Surrogate-model predictions

compound  functional  remark  work of separation [J/m²]
hexagonal Ti₂AlC(0001)/monoclinic Pt₃Si(10-1) junction  ML-r2SCAN+rVV10  -  5.06
tetragonal TiSb₂(112)/trigonal Ta₂C(0001) junction  ML-r2SCAN+rVV10  -  3.64
P63/mmc TaS2(0001) on Fd-3m Ag2MoO4(111)  ML-r2SCAN+rVV10  this method failed a lab check: work of separation  0.44
orthorhombic Sr₂Nb₂O₇(010)/cubic KZnF₃(100) junction  ML-r2SCAN+rVV10  -  0.95
tetragonal Ta₃B₂(110)/fcc Au(111) junction  ML-r2SCAN+rVV10  -  4.18
cubic CoSi₂(111)/monoclinic LaVO₄(001) junction  ML-r2SCAN+rVV10  this method failed a lab check: work of separation  1.01
B2 ErMg(100)/tetragonal Ba₂SnO₄(001) junction  ML-r2SCAN+rVV10  this method failed a lab check: work of separation  1.62
Fe(110)–BeAl₂O₄(100) (olivine structure) interface  ML-r2SCAN+rVV10  this method failed a lab check: a work of adhesion's change between two substrates  1.76
bcc Nb(100)/orthorhombic SnS(100) junction  ML-r2SCAN+rVV10  this method failed a lab check: work of separation  2.66
P63/mmc Ti(0001) on Pm-3m LaPd3(100)  ML-r2SCAN+rVV10  -  4.63
cubic AuZn(110)/C40 NbGe₂(0001) junction  ML-r2SCAN+rVV10  -  2.14
monoclinic Ni₃Sn₄(100)/cubic LiCl(100) junction  ML-r2SCAN+rVV10  this method failed a lab check: work of separation  0.61
1T-PtTe₂(0001)/cubic CoGa(110) junction  ML-r2SCAN+rVV10  -  1.12
olivine-type Ca₂GeO₄(100)/tetragonal Sr₄P₂O(110) junction  ML-r2SCAN+rVV10  -  1
A15 Nb₃Te(100)/rhombohedral SrSn₂As₂(0001) junction  ML-r2SCAN+rVV10  -  1.94
orthorhombic Ti₆Ge₅(011)/MoSi2-type TaNi₂(110) junction  ML-r2SCAN+rVV10  -  3.59
rhombohedral InSe(0001)/trigonal MgBr₂(0001) junction  ML-r2SCAN+rVV10  -  0.23
tetragonal FePd(101)/rhombohedral NdAlO₃(01-12) junction  ML-r2SCAN+rVV10  this method failed a lab check: work of separation  1.4
cubic SrPd₂(100)/cubic Yb(111) junction  ML-r2SCAN+rVV10  -  2.38
B2 HoRh(111)/rhombohedral RbDyO₂(10-14) junction  ML-r2SCAN+rVV10  this method failed a lab check: work of separation  1.21
hexagonal YCu₅(11-21)/orthorhombic P(010) junction  ML-r2SCAN+rVV10  this method failed a lab check: work of separation  1.63
P63/mmc NiAs(10-10) on R-3c Ga2O3(01-12)  ML-r2SCAN+rVV10  this method failed a lab check: work of separation  0.67
hexagonal MoC(11-20)/orthorhombic InS(010) junction  ML-r2SCAN+rVV10  this method failed a lab check: work of separation  2.29
cubic Fe(110)/tetragonal CuGaSe₂(110) junction  ML-r2SCAN+rVV10  this method failed a lab check: work of separation  1.82
P63/mcm Zr5Si3(10-10) on F-43m ScNiBi(110)  ML-r2SCAN+rVV10  this method failed a lab check: work of separation  2.69
P-31m Ta2N(0001) on P63/mmc Ti2GaN(0001)  ML-r2SCAN+rVV10  -  6.79
γ′-Cu₃Al(001)/cubic Nb₃Pt(100) junction  ML-r2SCAN+rVV10  -  3.84
MAX-phase V₂GaC(0001)/β′-TaRu(110) junction  ML-r2SCAN+rVV10  -  5.36
bcc Ta(111)/tetragonal BaTiO₃(100) junction  ML-r2SCAN+rVV10  this method failed a lab check: work of separation  2.99
L12 VIr₃(100)/C15 HfMo₂(100) junction  ML-r2SCAN+rVV10  -  6.03
trigonal Ge₂As₂Te₅(0001)/rock-salt LiI(111) junction  ML-r2SCAN+rVV10  -  0.31
Y(0001) on Pd2Si(10−11) (Fe2P structure)  ML-r2SCAN+rVV10  this method has passed no lab check, and failed one on pairs that react  3.31